Task: estimate the ML-r2SCAN+rVV10 result for the Al$_4$MgSc$_2$(111) surface [P$\bar{4}$m2].
Answer: work function 3.98 eV

Q: What does ML-r2SCAN+rVV10 give for the Al$_2$Ge$_2$Mg(10$\bar{1}$1) surface [P$\bar{3}$m1]?
A: The work function is 3.78 eV.